Output of a DFT surrogate:

compound; space group; method; estimated bandgap [eV]
monoclinic Cs2TeO4; P21/c; ML-HSE06; 4.43
Zn2Be8PoSe9; Pm; ML-HSE06 with spin-orbit coupling; 2.49
orthorhombic Zn3SbTe2; Imm2; ML-HSE06; 0.00
orthorhombic Zn2MgV3O8; Cccm; ML-HSE06; 1.89
rhombohedral Cu3Au3Sn4Ge6P12; R3m; ML-HSE06; 0.51
trigonal Rb2MoSb6O18(IO3)2; P-3m1; ML-HSE06+D3; 3.58
triclinic Ga3Cu3Bi2Sb4S12; P1; ML-HSE06; 1.63
monoclinic Mn2Be9Ni2Te3S12; Cc; ML-HSE06; 0.73
triclinic Cu2Y3V(PO4)6; P1; ML-HSE06; 2.61
Rb2YAu3Te5; C2/m; ML-HSE06; 0.17
Rb6Ca5Br2Cl14; I4mm; ML-evGW0; 8.11
monoclinic Sr2Zn(AlO3)2; C2/m; ML-HSE06; 5.08